These calculated values have been blurred a little, so none is exact.

The migration barrier (along [0 1 0]) obtained with approximate HSE06 for interstitial Sn (Sn_i) diffusion in orthorhombic YF3 (q=+4) is about 1.42 eV.
The table lists the approximate HSE06 segregation energy (from the interior of Si) for N in place of Ge or Si at the interface of Si0.5Ge0.5 on Si(110) (1.19×10¹⁴ per cm²) (remark: another sort of site lies lower; the alloy is an ordered stand-in) as about -0.09 eV.
Approximate r2SCAN predicts the solute-vacancy binding energy (positive if they attract) for In migration by the vacancy mechanism in Ir (Fm-3m, fcc, on Ir's site, paired with a vacancy of Ir) to be 0.3 eV.
The approximate HSE06 result for the transition level below conduction band (+2/+1) of the P–Si complex (PIn–SiIn) in zinc-blende InP is 0.47 eV.
The approximate HSE06 segregation energy (from the interior of In0.5Ga0.5P) for antimony substituted for arsenic or phosphorus at the interface between In0.5Ga0.5P and the GaAs(001) substrate (1.56×10¹⁴/cm²) is about -0.2 eV.
Within approximate r2SCAN, the migration barrier (within the (0 0 1) plane) for V_Be-mediated Zn_Be diffusion in wurtzite BeO (q=-2) comes to 1.63 eV.
Estimated segregation energy (from the interior of Si) for substitutional Bi on Ge or Si sites at the Ge/Si(110) interface (1.59×10¹⁴/cm²) (approximate HSE06): about 0.0 eV.
This section concerns a bilayer with SnS2 on top of BiTeI (remark: this method failed a lab check: barrier for holes), whose hole barrier from the lower sheet into the upper in approximate r²SCAN+rVV10 with HSE06 band edges is about 0.4 eV.
What does approximate HSE06 give for the energy relative to the main interface site (in place of Ga, in the first atomic layer of Al0.5Ga0.5As) of tin substituted for aluminum or gallium at the interface between Al0.5Ga0.5As and the GaAs(001) substrate (1.56×10¹⁴/cm²)? about -0.04 eV.
In the approximate r²SCAN (Ansatz, on a learned potential's structure, mesh ang: 32) description of a Σ11(113) grain boundary in Cu with O in hole 1 and O in hole 2, in a 2-fold cell, the segregation energy per defect is about -0.81 eV.
Using approximate r²SCAN (Ansatz, relaxing), we find that the segregation energy per defect for the S-doped Cu Σ11(113) grain boundary (substitution at the loose site) is -0.10 eV.
As for interstitial Si (Si_i) diffusion in anatase TiO2 (q=+4), the migration barrier (in all three dimensions) with approximate r2SCAN comes out at about 1.1 eV.
Within the approximate HSE06 with spin–orbit coupling approximation, the segregation energy from the bulk for Si-site Ga at the junction of amorphous Ti0.50Si0.50 with Si (sample no. 19, layer 2, site no. 4, local environment: 1 Ti, 4 Si) takes the value -0.90 eV.
For O_P at the In0.5Al0.5P/In0.5Ga0.5P(001) interface (1.55×10¹⁴/cm²), the approximate HSE06 segregation energy (from the interior of In0.5Ga0.5P) is -0.85 eV.
The free energy of segregation to grain boundaries for Rh in Ir at 800 K, according to approximate r2SCAN, is about 0.1 eV.
According to approximate HSE06 with spin–orbit coupling, the hole barrier from the first layer into the second for the InAlAs (56.25% In)/AlAsSb (56.25% Sb) heterojunction, coherently strained to (001)-oriented In0.5625Al0.4375As equals -0.2 eV.
The table lists the approximate HSE06 migration barrier (along [0 0 1]) for interstitial Ar (Ar_i) diffusion in rutile TiO2 (q=0) (remark: In r2SCAN a form with the displaced host atom further from the guest, or the host further rearranged, lies up to 0.3 eV below the lowest compact form) as about 0.75 eV.
Based on approximate HSE06, the metastable transition level below conduction band (-2/-3) for the La–Ta complex (LaHf–TaHf) in HfO2 (Pca21) is estimated at 1.1 eV.
